# Properties predicted by machine learning for known or invented materials (not calculations)

## RaBi3Fe3TiO12 in R3
ML-r2SCAN+U results
Θ_D from the first moment of the phonon DOS: 578 K